These calculated values have been blurred a little, so none is exact

Q: What does approximate HSE06 give for a tin-on-hafnium substitution paired with an yttrium-on-hafnium substitution in monoclinic HfO2?
A: The complex binding energy (energy released on pairing) for (Sn_Hf-Y_Hf)′ formed from Sn_Hf^{×} + Y_Hf′ is 0.21 eV.

Q: What does approximate HSE06 give for B on Si's site next to Zn on Si's site in diamond cubic Si [Fd-3m]?
A: The complex binding energy (energy released on pairing) for (B_Si-Zn_Si)^{×} formed from B_Si′ + Zn_Si^{•} is 0.58 eV.

Q: What does approximate HSE06 give for Zr on In's site next to a vacancy of O in bixbyite In2O3 [Ia-3]?
A: The complex binding energy (energy released on pairing) for (Zr_In-V_O)^{••} formed from Zr_In^{•} + V_O^{•} is -0.73 eV.

Q: What does approximate HSE06 give for P on Si's site next to interstitial F in α-quartz SiO2 [P3221] (remark: P_Si–F_i(0) is lower with its parts further apart; F_i can rearrange into a lower defect)?
A: The complex binding energy (energy released on pairing) for (P_Si-F_i)^{×} formed from P_Si^{•} + F_i′ is 1.52 eV.

Task: estimate the approximate HSE06 result for Mg on Ga's site next to Mg on Ga's site in wurtzite GaN [P63mc].
Answer: complex binding energy (energy released on pairing) for (Mg_Ga-Mg_Ga)′ formed from Mg_Ga′ + Mg_Ga^{×} 0.77 eV

Q: What does approximate HSE06 give for an aluminum-on-silicon substitution paired with a fluorine-on-carbon substitution in 4H-SiC [P63mc]?
A: The complex binding energy (energy released on pairing) for E_F at the VBM is 1.73 eV.

Task: estimate the approximate HSE06 result for a vacancy of O next to a vacancy of Zr in monoclinic ZrO2 [P21/c] (remark: the host may rearrange around v_O–v_Zr(0); the host may rearrange around v_Zr(0); v_Zr can rearrange into a lower defect).
Answer: complex binding energy (energy released on pairing) for neutral pair from neutral constituents 6.13 eV

Q: What does approximate HSE06 give for an aluminum-on-zirconium substitution paired with a magnesium-on-hafnium substitution in HfZrO4 [Pc] (compositionally ordered alloy) (remark: the host may rearrange around Al_Zr–Mg_Hf(0); Al_Zr–Mg_Hf can rearrange into a lower defect; the host may rearrange around Mg_Hf(0))?
A: The complex binding energy (energy released on pairing) for neutral pair from neutral constituents is 1.51 eV.